* melt-quenched amorphous Si0.7Al0.24Y0.06O1.85: ML-r2SCAN (remark: a learned potential made the glass) static dielectric constant 5.1
* melt-quenched amorphous Sc0.58B0.42Ox: ML-r2SCAN (remark: a learned potential made the glass) static dielectric constant 12
* amorphous Ta33Hf26Te22La19 oxide: ML-r2SCAN (remark: a learned potential made the glass) static dielectric constant 19
* melt-quenched amorphous Hf0.93La0.07Ox: ML-r2SCAN (remark: a learned potential made the glass) static dielectric constant 20
* amorphous La50Si36Hf14 oxide: ML-r2SCAN (remark: a learned potential made the glass) static dielectric constant 16
* amorphous Fe48Si38Ge14 oxide: ML-r2SCAN (remark: a learned potential made the glass) static dielectric constant 7.3
* amorphous Hf79Zr17Ta4 oxide: ML-r2SCAN (remark: a learned potential made the glass) static dielectric constant 20
* amorphous Si57B40Al3 oxynitride with 73% N: ML-r2SCAN (remark: a learned potential made the glass) static dielectric constant 6.5
* melt-quenched amorphous Ta0.87Y0.08Al0.05Ox: ML-r2SCAN (remark: a learned potential made the glass) static dielectric constant 18
* melt-quenched amorphous niobium oxynitride (NbO2.317N0.122): ML-r2SCAN (remark: a learned potential made the glass) static dielectric constant 26
* melt-quenched amorphous Zn0.7Ga0.18W0.12O1.33: ML-r2SCAN (remark: a learned potential made the glass) static dielectric constant 13
* amorphous 80.7SiO₂–13.6Bi₂O₃–5.7SrO (mol%): ML-r2SCAN (remark: a learned potential made the glass) static dielectric constant 8
* melt-quenched amorphous La0.84B0.1Ca0.06Ox: ML-r2SCAN (remark: a learned potential made the glass) static dielectric constant 25
* amorphous Ge8Se60S32: ML-r2SCAN (remark: a learned potential made the glass) static dielectric constant 6.6
* amorphous In₁₄Ge₈₆: ML-r2SCAN (remark: a learned potential made the glass) static dielectric constant 26
* melt-quenched amorphous In0.67Sn0.19W0.14O1.81: ML-r2SCAN (remark: a learned potential made the glass) static dielectric constant 17
* melt-quenched amorphous Pb0.51Te0.49O1.49: ML-r2SCAN (remark: a learned potential made the glass) static dielectric constant 20
* melt-quenched amorphous S0.53Ge0.26As0.21: ML-r2SCAN (remark: a learned potential made the glass) static dielectric constant 9
* melt-quenched amorphous Si0.64Zr0.36Ox: ML-r2SCAN (remark: a learned potential made the glass) static dielectric constant 8
* melt-quenched amorphous Zn0.6Ti0.4O1.4: ML-r2SCAN (remark: a learned potential made the glass) static dielectric constant 20
* melt-quenched amorphous Te0.55Ti0.37Nb0.08O2.04: ML-r2SCAN (remark: a learned potential made the glass) static dielectric constant 25
* melt-quenched amorphous aluminum barium hafnium lanthanum oxynitride (Al0.5Ba0.24Hf0.18La0.08O0.69N0.52): ML-r2SCAN (remark: a learned potential made the glass) static dielectric constant 14
* amorphous Sc46Y37Ta17 oxide: ML-r2SCAN (remark: a learned potential made the glass) static dielectric constant 21
* melt-quenched amorphous Al0.33P0.28Mg0.22W0.17O1.93: ML-r2SCAN (remark: a learned potential made the glass) static dielectric constant 6.9
* melt-quenched amorphous Hf0.55Mg0.45O1.55: ML-r2SCAN (remark: a learned potential made the glass) static dielectric constant 16
* amorphous Si49Ta40Bi11 oxide: ML-r2SCAN (remark: a learned potential made the glass) static dielectric constant 10
* amorphous Al0.57Te0.43O1.715: ML-r2SCAN (remark: a learned potential made the glass) static dielectric constant 12
* melt-quenched amorphous Ga0.86Hf0.14Ox: ML-r2SCAN (remark: a learned potential made the glass) static dielectric constant 12
* amorphous 76.5SiO₂–18.5Y₂O₃–4.9P₂O₅ (mol%): ML-r2SCAN (remark: a learned potential made the glass) static dielectric constant 7.4
* amorphous Al70Hf30 oxide: ML-r2SCAN (remark: a learned potential made the glass) static dielectric constant 12
* melt-quenched amorphous Ti0.36Al0.29Y0.24Sr0.11O1.63: ML-r2SCAN (remark: a learned potential made the glass) static dielectric constant 17
* melt-quenched amorphous Si0.58Se0.25Ge0.17: ML-r2SCAN (remark: a learned potential made the glass) static dielectric constant 13